Surrogate-model predictions

Cu (001) in contact with CaMoO4 (112); ML-estimated r2SCAN+rVV10 (remark: this method failed a lab check: a work of adhesion's change between two substrates); interfacial cleavage energy: 0.76 J m-2
SrCuAs (10-12)/Xe (100); ML-estimated r2SCAN+rVV10; work of separation (WoS): 0.19 J m-2
Nb (110)/cubic La2O3 (110); ML-estimated r2SCAN+rVV10 (remark: this method failed a lab check: work of separation); work of separation (WoS): 1.37 J m-2
Rb2S (111)/Ge4As2Te7 (0001); ML-estimated r2SCAN+rVV10; work of separation (WoS): 0.21 J m-2
LaRu2 (111)/NdGaO3 (110); ML-estimated r2SCAN+rVV10 (remark: this method failed a lab check: work of separation); work of separation (WoS): 2.22 J m-2
ZrOS (100)/c-BN (100); ML-estimated r2SCAN+rVV10; work of separation (WoS): 2.17 J m-2
HfGeO4 (001)/RuS2 (100); ML-estimated r2SCAN+rVV10; work of separation (WoS): 0.64 J m-2
TaAs2 (10-1)/Sc3InN (100); ML-estimated r2SCAN+rVV10; work of separation (WoS): 2.51 J m-2
RbCaF3 (110)/CaTe (100); ML-estimated r2SCAN+rVV10; work of separation (WoS): 0.91 J m-2
Pm-3m RuAl(110) on Fm-3m LaTe(100); ML-estimated r2SCAN+rVV10; work of separation (WoS): 2.09 J m-2
Fm-3m Co2MnAl(100) on Fm-3m ScS(100); ML-estimated r2SCAN+rVV10; work of separation (WoS): 2.2 J m-2
Al (100)/Cu2HgSiS4 (110); ML-estimated r2SCAN+rVV10 (remark: this method failed a lab check: work of separation); work of separation (WoS): 0.88 J m-2
Sr (001) in contact with Mo-terminated Mo3Si (110); ML-estimated r2SCAN+rVV10 (remark: this method has passed no lab check, and failed one on pairs that react); interfacial cleavage energy: 2.28 J m-2
TaB (010)/Al (100); ML-estimated r2SCAN+rVV10; work of separation (WoS): 4.39 J m-2
P-3m1 SiTe2(0001) on C2/m TiO(20-1); ML-estimated r2SCAN+rVV10; work of separation (WoS): 1.87 J m-2
CsS (011)/Gd3NbO7 (111); ML-estimated r2SCAN+rVV10; work of separation (WoS): 1.09 J m-2